Every entry in this file is a machine-learned estimate of what the listed functional would return, not a calculated or measured result. Some random noise has been added.

The table lists the surrogate r2SCAN relaxed interfacial work of separation for the Rh(111)/rock salt-type LiF(110) junction incorporating 0.46 ML of O (remark: not checked against measurements) as 0.4 J/m2.
The surrogate HSE06 number for the binding energy (cost of moving the two defects far apart, all species neutral) of B substituting for Mo as a nearest neighbour of O substituting for Se in monolayer MoSe2 is about 0.21 eV.
Turning to Cr at an interstitial site at the interface between NiSb and Ge(001) (remark: an idealized interface), the surrogate r2SCAN dopant segregation energy (positive if the dopant prefers the semiconductor interior to every interface site) amounts to about -2.4 eV.
Estimated segregation energy (dopant energy at the best interface site minus that inside the semiconductor) for one Ru atom in an interstitial position at the interface of BaSi on Ge(111) (remark: an idealized interface) (surrogate r2SCAN): -2.2 eV.
Turning to the In(101)/ζ-Fe2N-type Mo2C(111) boundary decorated with Cl impurities at 1.2e15 cm⁻² (remark: this method has passed no lab check, and failed one on pairs that react), the surrogate r2SCAN+rVV10 relaxed film-substrate work of separation amounts to 1.4 J/m2.
The surrogate HSE06 data give the pair binding strength (energy by which the neutral pair lies below its separate neutral constituents) for a defect pair in germanium with an extra Na atom between lattice sites next to the Ni interstitial as about 0.9 eV.
For the separation energy per unit area (after relaxation, impurity kept on the side that minimizes the energy) for an interface holding C at a dose of 1.7e14 cm^-2 between Rh(111) and IrO2(110) (rutile structure) (remark: not checked against measurements), the surrogate r2SCAN value is about 1.9 J/m².
With surrogate r2SCAN+rVV10, the relaxed interfacial work of separation for In(101) bonded to β-YF3-type YF3(111) with S at an areal density of 10.1 nm^-2 in between (remark: this method failed a lab check: a work of adhesion's change between two substrates) is 0.56 J/m².
Surrogate r2SCAN interface segregation energy (lowest-energy interface site minus semiconductor bulk site) for Au at an interstitial site at the interface between ZrIr2 and Si(001) (remark: an idealized interface): -1.66 eV.
The surrogate r2SCAN+rVV10 value of the relaxed separation work (lower of the values for leaving the impurity on the film or on the substrate) for the interface between W(110) and HfO2(001) (baddeleyite structure) containing 6.3 atoms/nm² of Al (remark: this method failed a lab check: a work of adhesion's change between two substrates) is about 1.70 J/m².
Density functional theory with surrogate HSE06 puts the pairing energy (isolated neutral defects minus neutral pair, positive if bound) for a single vanadium interstitial and an interstitial O atom on neighbouring sites in cubic BN at 4.7 eV.
We consider one Zn atom in place of a host Ca atom as a nearest neighbour of Li at an interstitial site in CaF2, for which the surrogate HSE06 binding energy (energy released when two neutral defects form a neutral pair) is 1.9 eV.
